A machine-learned model estimated all of the following values to approximate the stated functional; they are not calculations or measurements. Some random noise has been added.

The value we adopt for the estimated HSE06 neutral binding energy (referenced to the two isolated neutral defects, positive if pairing is favoured) of a pair of adjacent defects in silicon comprising an interstitial Ta atom and Sr occupying one Si site is 2.5 eV.
In the estimated HSE06 description of interstitial Zr with the Sn_Si substitutional defect as its nearest neighbour in Si (Fd-3m), the defect binding energy (pair and separate parts all uncharged, positive means bound) is 1.09 eV.
As for a single NMg2V defect in silicon, the overall cluster binding energy (all species neutral, positive when more stable than the fully separated parts) with estimated HSE06 comes out at about 5.86 eV.
Estimated HSE06 puts the pair binding energy for Ga on the Ge sublattice in the first coordination shell of a single Zn interstitial in SiGe, ordered as zinc blende (the real alloy is random) (remark: all defects neutral) at 1.1 eV.
For the Si2As2V cluster in germanium, the total binding energy (neutral cluster relative to all its separate neutral parts, positive if bound) at the estimated HSE06 level of theory is 2.63 eV.
The short answer is that the estimated HSE06 incremental interstitial binding energy for a vacancy decorated with three In on adjacent substitutional sites in silicon after capturing the Cl_i defect (remark: all defects neutral) is 4.0 eV.
The table lists the estimated HSE06 total neutral-cluster binding energy for a complex of one vacancy and two Bi and two B on adjoining lattice sites in Si as about 5.7 eV.
Note that the estimated HSE06 full dissociation energy (cost of separating the cluster into a vacancy and individual dopants, all neutral) for a dopant-vacancy complex of composition Ge3ZnV in Si is 3.7 eV.
If estimated HSE06 is used for interstitial Mo and Br substituting for Si in adjacent positions in the silicon lattice (remark: all defects neutral), the resulting pair binding energy is 1.7 eV.
In the case of silicon containing Be at a site normally held by Si and the Ru_Si substitutional defect as nearest neighbours, the neutral binding energy (referenced to the two isolated neutral defects, positive if pairing is favoured) from estimated HSE06 is 0.55 eV.
The table lists the estimated HSE06 defect binding energy (pair and separate parts all uncharged, positive means bound) for a complex of Mo at an interstitial site and the S interstitial at nearest-neighbour separation in Ge as 1.02 eV.
